{"formula": "cubic CaK2", "sg": "Fd-3m", "xc": "ML-DFT (r2SCAN)", "room-temperature resistivity [μΩ-cm]": 8.1}
{"formula": "amorphous Ge21In7Se72", "xc": "ML-r2SCAN+rVV10", "remark": "a learned potential made the glass", "gravimetric density [g/cm³]": 4.38}
{"formula": "monoclinic Ba2Na2TeSeS", "sg": "Pm", "xc": "ML-r2SCAN+rVV10", "formation energy [eV atom⁻¹]": -1.84}
{"formula": "LiTlGeF6", "sg": "P312", "case": "(10-12) surface, from the bulk band edges", "xc": "ML-DFT (r2SCAN)", "ionization potential (IP) [eV]": 7.92}
{"formula": "interface of SrTi0.75Ge0.25O3 with YInO3 (substrate: SrTi0.75Ge0.25O3(001))", "xc": "an ML model of a dielectric-dependent hybrid with spin–orbit coupling", "remark": "this method failed a lab check", "VBM of SrTi0.75Ge0.25O3 relative to YInO3 [eV]": -0.01}
{"formula": "rhombohedral Mn3P6Sb12Cl", "sg": "R3m", "xc": "ML-hybrid DFT (HSE06)", "estimated VBM–CBM gap [eV]": 0.12}
{"formula": "Sc5Sn3 on InGaP2(001)", "xc": "ML-r2SCAN with HSE06 band edges", "remark": "this method failed a lab check", "φBn [eV]": 0.64}
{"formula": "RaCaMgP2", "sg": "Cmc21", "case": "at 300 K", "xc": "ML-r2SCAN+rVV10", "kL (no isotope scattering) [W/(m·K)]": 2.77}
{"formula": "Rb2Ba4OsN2Cl8", "sg": "P21", "xc": "ML-r2SCAN+rVV10", "formation energy [eV atom⁻¹]": -2.15}
{"formula": "DyInI3Br", "sg": "P21/c", "xc": "ML-r2SCAN+rVV10", "electron band mass [m_e]": 1.16}
{"formula": "keutschite (AgCu2AsS4)", "case": "Mg(i) center", "xc": "an ML model of the study of a defect (r2SCAN, against HSE06's band edges, with one trapped carrier's self-interaction removed)", "remark": "further charges may be stable", "E_form (mid-gap Fermi level, growth conditions favoring the defect) [eV]": 2.58}
{"formula": "tetragonal GeSe2", "sg": "I-42d", "case": "vanadium substituting for Ge, at the chemical potential limit most favorable to the defect", "xc": "ML-r2SCAN+rVV10 with HSE06 band edges", "remark": "further charges may be stable", "defect formation energy E^f for a mid-gap Fermi level [eV]": 0.80}